ML-r²SCAN gives Cu2AgIn2 (P4/mbm) an interband ε2 at 1.25 eV of 47.